A fitted model's guesses for real and hypothetical materials (not calculations).

orthorhombic SrFeMoO₄ (space group Pmc2₁, No. 26) | ML-r2SCAN+U | shear modulus 77 GPa
cubic Zr₁₂Co₆Si (space group Im3̄, No. 204) | ML-r²SCAN | shear modulus 44.4 GPa
monoclinic Sr₄TeW₃O₁₆ (space group Pc, No. 7) | ML-r²SCAN | shear modulus 35.8 GPa
Li3Ba2NbN4 (space group C2/c) | ML-r²SCAN | shear modulus 36.4 GPa
Ca2Sn (space group Pnma) | ML-r²SCAN | shear modulus 21.5 GPa
tetragonal ScZrOs₂ (space group P4/mmm, No. 123) | ML-r²SCAN | shear modulus 96 GPa
Sc4Zn5Co2Rh3Au2 (space group Pmmm) | ML-r²SCAN | shear modulus 53 GPa
tetragonal Li₂Ba₄Ge₄O₁₂Te (space group P4̄m2, No. 115) | ML-r²SCAN | shear modulus 29.6 GPa
orthorhombic NaY(TeO₃)₂ (space group Pnma, No. 62) | ML-r²SCAN | shear modulus 23.5 GPa
orthorhombic MnBP₃Pt₃ (space group Pmmm, No. 47) | ML-r²SCAN | shear modulus 57 GPa
trigonal Ag₂SnBr₆ (space group P3̄1m, No. 162) | ML-r2SCAN+rVV10 | shear modulus 8.4 GPa
RbTiNb (space group P4/nmm) | ML-r2SCAN+rVV10 | shear modulus 9.8 GPa
orthorhombic VIrB (space group Pnma, No. 62) | ML-PBEsol | shear modulus 136 GPa
monoclinic MnHfTe₄ (space group P2/m, No. 10) | ML-r2SCAN+rVV10 | shear modulus 15.1 GPa
hexagonal Sc₃Ti₈Zn₁₅Pd₄ (space group P6₃mc, No. 186) | ML-r²SCAN | shear modulus 59 GPa
tetragonal LaCo₂Zn₉ (space group I4₁/amd, No. 141) | ML-r²SCAN | shear modulus 46.0 GPa
tetragonal SrNiGaGe₂ (space group I4̄m2, No. 119) | ML-r²SCAN | shear modulus 42.2 GPa
cubic Ho₃Mg₆Al₂ (space group Im3̄m, No. 229) | ML-r²SCAN | shear modulus 32.1 GPa
orthorhombic MgO₂ (space group Pnnm, No. 58) | ML-r²SCAN | shear modulus 82 GPa
orthorhombic Ba₂₆O₂₅ (space group Pmmm, No. 47) | ML-r²SCAN | shear modulus 31.7 GPa
tetragonal BaMgTe₂ (space group I4/mcm, No. 140) | ML-r2SCAN+rVV10 | shear modulus 19.3 GPa
orthorhombic V₄WTi (space group Cmmm, No. 65) | ML-r²SCAN | shear modulus 52 GPa
monoclinic Mg₆SnBi₂ (space group C2/c, No. 15) | ML-r2SCAN+rVV10 | shear modulus 15.5 GPa
La3CuIr2O4 (space group Pnma) | ML-r²SCAN | shear modulus 44.9 GPa
K2SbAs (space group Amm2) | ML-r²SCAN | shear modulus 8.8 GPa
tetragonal SScCdNb₂ (space group I4̄m2, No. 119) | ML-r2SCAN+rVV10 | shear modulus 45.4 GPa
Al4GeO8 (space group C2/m) | ML-r²SCAN | shear modulus 107 GPa
monoclinic Ag₂MgGeO₄ (space group P2/m, No. 10) | ML-r²SCAN | shear modulus 50 GPa
Ba4ZrN4 (space group R3m) | ML-r²SCAN | shear modulus 14.4 GPa
orthorhombic NaAlAs₄ (space group F222, No. 22) | ML-r2SCAN+rVV10 | shear modulus 15.1 GPa
tetragonal CsMnIrH₆ (space group P4/nmm, No. 129) | ML-r²SCAN | shear modulus 14.9 GPa
hexagonal ZrMoN₂ (space group P6₃/mmc, No. 194) | ML-r2SCAN+rVV10 | shear modulus 109 GPa